Note: every value here is a machine-learned estimate of the named method's result; none was calculated or measured. Some random noise has been added.

Entry for Pt on Si's site next to Sb on Si's site in zinc-blende SiGe (F-43m, an ordered alloy): ML-HSE06 association energy for neutral defects (positive if bound) = 1.03 eV.
For W(110) in contact with andalusite-structured Al2SiO5(001) across an interface containing 9.8e14 H atoms per square centimetre (remark: this method failed a lab check: a work of adhesion's change between two substrates), we find the ML-r2SCAN+rVV10 relaxed separation energy per unit area to be about 1.11 J m-2.
With the ML-r2SCAN+rVV10 functional, the relaxed film-substrate work of separation for a film of RuAl(110) on CrB-structured TaB(111) with 5.9 atoms/nm² of N at the interface (remark: this method has passed no lab check, and failed one on pairs that react) works out to 3.06 J m-2.
Q: What is the ML-HSE06 complex binding energy for neutral defects (isolated defects minus complex) for Be on Ca's site next to interstitial N in CaF2 (Fm-3m)? A: 2.29 eV.
[ML-HSE06] The complex binding energy (neutral pair from neutral constituents, isolated defects minus complex) for a gallium substitutional on yttrium neighboring a tungsten interstitial defect in cubic Y2O3 (Ia-3) is 2.2 eV.
With the ML-r²SCAN functional, the best-site segregation energy (interface minus semiconductor interior) for P at a site normally held by Ge located at the Ge(110)/ZrGe boundary (remark: an idealized interface) works out to -1.5 eV.
Result for Sc on the W sublattice and Cu occupying one W site in adjacent positions in the monolayer WS2 lattice, ML-HSE06 level, pair dissociation energy (energy needed to split the neutral pair into isolated neutral defects): 1.1 eV.
The association energy (energy released on pairing, with all species neutral) that ML-HSE06 assigns to a single Na adatom next to Si at a site normally held by Mo in monolayer MoTe2 is about 1.1 eV.
Note on ScNiSi on Si(111) with the Li interstitial at the interface (remark: an idealized interface): best-site segregation energy (interface minus semiconductor interior) with ML-r²SCAN is -0.1 eV.
